{"formula": "InGaAs (In fraction 0.8125)/CdS heterojunction, coherently strained to (001)-oriented In0.75Al0.25As", "xc": "ML-HSE06+SOC", "remark": "this method failed a lab check", "hole barrier from In0.8125Ga0.1875As into CdS [eV]": 1.27}
{"formula": "InP/Hg0.1875Zn0.125Cd0.25Mg0.4375S0.75Se0.25 heterojunction, coherently strained to (001)-oriented InP", "xc": "ML-HSE06+SOC", "remark": "this method failed a lab check", "hole barrier from InP into Hg0.1875Zn0.125Cd0.25Mg0.4375S0.75Se0.25 [eV]": 0.83}
{"formula": "MgS0.875Se0.125/In0.125Al0.3125Ga0.5625As0.75P0.25 on GaAs(110)", "xc": "ML-HSE06+SOC", "remark": "this method failed a lab check", "hole barrier from MgS0.875Se0.125 into In0.125Al0.3125Ga0.5625As0.75P0.25 [eV]": -2.24}
{"formula": "InGaN (In fraction 0.25)/In0.125Al0.5625Ga0.3125N heterojunction, coherently strained to (10−10)-oriented ZnO", "xc": "ML-HSE06+SOC", "remark": "this method failed a lab check", "hole barrier from In0.25Ga0.75N into In0.125Al0.5625Ga0.3125N [eV]": 0.35}
{"formula": "AlP/GaSb heterojunction, coherently strained to (001)-oriented GaSb", "xc": "ML-HSE06+SOC", "remark": "this method failed a lab check", "hole barrier from AlP into GaSb [eV]": -1.00}
{"formula": "InGaAs (In fraction 0.625)/AlAsSb (Sb fraction 0.4375) heterojunction, coherently strained to (001)-oriented In0.3125Ga0.6875As", "xc": "ML-HSE06+SOC", "remark": "this method failed a lab check", "hole barrier from In0.625Ga0.375As into AlAs0.5625Sb0.4375 [eV]": 0.08}
{"formula": "ZnSeTe (Te fraction 0.75)/GaAsSb (Sb fraction 0.125) heterojunction, coherently strained to (001)-oriented GaAs0.875P0.125", "xc": "ML-HSE06+SOC", "remark": "this method failed a lab check", "hole barrier from ZnSe0.25Te0.75 into GaAs0.875Sb0.125 [eV]": -0.08}
{"formula": "Hg0.25Cd0.6875Mg0.0625Te/CdTe heterojunction, coherently strained to (001)-oriented Al0.5Ga0.5Sb", "xc": "ML-HSE06+SOC", "remark": "this method failed a lab check", "hole barrier from Hg0.25Cd0.6875Mg0.0625Te into CdTe [eV]": 0.10}
{"formula": "AlSb/InAlSb (In fraction 0.8125) heterojunction, coherently strained to (001)-oriented CdTe", "xc": "ML-HSE06+SOC", "remark": "this method failed a lab check", "hole barrier from AlSb into In0.8125Al0.1875Sb [eV]": -0.21}
{"formula": "In0.5Ga0.5As/Cd0.1875Mg0.8125S0.125Se0.875 on GaSb(001)", "xc": "ML-HSE06+SOC", "remark": "this method failed a lab check", "hole barrier from In0.5Ga0.5As into Cd0.1875Mg0.8125S0.125Se0.875 [eV]": 1.58}
{"formula": "Si0.6875Ge0.1875Sn0.125/SiGe (Ge fraction 0.875) heterojunction, coherently strained to (110)-oriented Si", "xc": "ML-HSE06+SOC", "remark": "this method failed a lab check", "hole barrier from Si0.6875Ge0.1875Sn0.125 into Si0.125Ge0.875 [eV]": -0.26}
{"formula": "Cd0.6875Mg0.3125S0.75Se0.25/InGaAs (In fraction 0.25) heterojunction, coherently strained to (110)-oriented InP", "xc": "ML-HSE06+SOC", "remark": "this method failed a lab check", "hole barrier from Cd0.6875Mg0.3125S0.75Se0.25 into In0.25Ga0.75As [eV]": -1.57}